A fitted model's guesses for known or invented materials (not simulated directly):

With ML-DFT-r2SCAN, we obtain for aluminum scandium silicon magnesium oxynitride glass (Sc/(Al+Sc+Si+Mg) = 0.3, Si/(Al+Sc+Si+Mg) = 0.23, Mg/(Al+Sc+Si+Mg) = 0.14, N/(N+O) = 0.38) (remark: a learned potential made the glass) a formation energy of -2.45 eV per atom.